Estimates, from a fitted model

# ML-estimated band gap [eV]; ML-estimated highest optical mode frequency [wavenumbers]; ML-estimated bulk modulus [GPa]
Fe$_2$Si$_{0.9}$Ge$_{0.1}$O$_4$, 3.2 956 141
orthorhombic In$_{1.7}$Ga$_{0.3}$PbS$_4$ (Pnma, #62), 1.8 341 52
Sn$_{0.8}$Ge$_{0.2}$Se, 0.9 200 34.3
Sr$_4$EuYb$_2$Sb$_4$O$_{18}$, 3.4 785 134
MnPS$_{1.9}$Se$_{1.1}$, 2.7 577 33.0
Rb2InAgCl6, 3.4 300 28.6
LaCoSnO$_5$, 2.1 736 148
La0.75Eu0.25BiSSeO, 0.52 438 66